Surrogate-model predictions

{"formula": "diamond cubic Si", "sg": "Fd-3m", "case": "Au on Si's site next to Sn on Si's site", "xc": "surrogate HSE06", "remark": "shallow levels aren't counted", "transition level above valence band (+1/0) [eV]": 0.26}
{"formula": "hexagonal lanthanum(III) oxide", "sg": "P-3m1", "case": "Ni_i–Ni_i", "xc": "surrogate HSE06", "remark": "shallow levels aren't counted", "transition level above valence band (+1/0) [eV]": 2.89}
{"formula": "SiC", "sg": "P63mc", "case": "Ta migration by the interstitial mechanism, 4H, charge +1", "xc": "surrogate r²SCAN", "migration barrier [eV]": 2.41}
{"formula": "argutite (germanium oxide)", "case": "Mn_Ge–Cu_i", "xc": "ML-predicted HSE06", "binding energy (positive if they attract) (Mn_Ge(-1) + Cu_i(+1) → Mn_Ge–Cu_i(0)) [eV]": 1.08}
{"formula": "InGaZnO4", "sg": "P2/m", "case": "F on O's site next to W on Ga's site, an ordered alloy", "xc": "ML-estimated HSE06", "binding energy (positive if they attract) (F_O(+1) + W_Ga(+2) → F_O–W_Ga(+3)) [eV]": -0.73}
{"formula": "α-aluminium oxide", "case": "Li_Al–Ni_i", "xc": "estimated HSE06", "remark": "shallow levels aren't counted", "transition level below conduction band (+2/+1) [eV]": 7.25}
{"formula": "yttrium oxide fluoride", "sg": "R-3m", "case": "Pd hopping between interstitial positions, rhombohedral, q = 0", "xc": "ML-estimated r²SCAN", "migration barrier [eV]": 1.3}
{"formula": "zirconium(IV) silicate", "sg": "I41/amd", "case": "N_O–Sc_Si", "xc": "estimated HSE06", "binding energy (positive if they attract) (N_O(-1) + Sc_Si(-1) → N_O–Sc_Si(-2)) [eV]": -0.9}
{"formula": "cubic indium sesquioxide", "case": "B_In–Mn_In", "xc": "ML-estimated HSE06", "binding energy (positive if they attract) (between neutral defects) [eV]": 0.13}
{"formula": "sinoite (disilicon dinitride oxide)", "case": "C_N–Nb_Si", "xc": "ML-predicted HSE06", "binding energy (positive if they attract) (C_N(-1) + Nb_Si(+1) → C_N–Nb_Si(0)) [eV]": 1.43}
{"formula": "beta-Ga2O3", "sg": "C2/m", "case": "P on Ga's site next to Si on Ga's site", "xc": "ML-predicted HSE06", "binding energy (positive if they attract) (P_Ga(+2) + Si_Ga(+1) → P_Ga–Si_Ga(+3)) [eV]": -0.48}
{"formula": "monoclinic zirconium oxide", "case": "I_O–Vac_O", "xc": "ML-HSE06", "remark": "shallow levels aren't counted", "transition level above valence band (-1/-2) [eV]": 5.09}